Mg₂ScCr₃S₈ in R3̄m, rhombohedral
functional: ML-DFT-r2SCAN
predicted least direct gap slope with log volume: -0.15 eV

Y4SnPSe2 in P2/m
functional: ML-r2SCAN+rVV10
elastic constant (C13): 49 GPa

YScPt₂Sb₂ in Pm, monoclinic
functional: ML-DFT-r2SCAN
Debye temperature of the mean phonon frequency: 276 K

As2SO4 in I-42m
functional: ML-DFT-r2SCAN
strongest infrared line: 784 cm-1

BaHf₆N₈ in P2/c, monoclinic
functional: ML-r2SCAN+rVV10
Young's modulus: 249 GPa

ZrAu2Zn3 in P6/mmm
functional: ML-DFT-r2SCAN
highest plasma frequency: 5.13 eV

Cd₂GaAgTe₂Se₂ in I4̄2m, tetragonal
functional: ML-DFT-r2SCAN
largest thickness coupling k2: 0.31 %

La₇Sn₃ in R3m, rhombohedral
functional: ML-DFT-r2SCAN
absorption of a small sphere in water (700 to 1350 nm): 5.16 μm²/μm³

In₂GeSbTe₄ in P2/m, monoclinic
functional: ML-r2SCAN+rVV10
elastic constant (C11): 78 GPa

Sc₄AgAu₂Zn in R3̄m, rhombohedral
functional: ML-DFT-r2SCAN
rms Fermi velocity: 4.83 ×10⁵ m/s

NbFeAs₂ in Pnma, orthorhombic
functional: ML-DFT-r2SCAN
interband ε2 (5 eV): 12.7

Tl3Nb2Cl9 in Fddd
functional: ML-r2SCAN+rVV10 shifted to the HSE06 gap
predicted onset above band gap: 0.165 eV